Estimates from a network trained on simulations for real and hypothetical materials:

According to ML-r²SCAN, Sc6MoRh2 in C2/m, No. 12 has a plasma frequency ωp of 2.34 eV.